ML-r2SCAN+U+rVV10 shifted to the HSE06 gap gives CuBrCl [Cm] a birefringence Δn at long wavelengths of 0.5.

ML-r²SCAN gives La2Au4InSn3 [P-4m2] an absorptive part of the interband relative permittivity at 2 eV of 21.